a-Y$_{0.38}$Zr$_{0.27}$La$_{0.22}$Ge$_{0.13}$O$_{x}$ | ML-r²SCAN+rVV10 (remark: a learned potential made the glass) | ρ: 5.4 g/cm3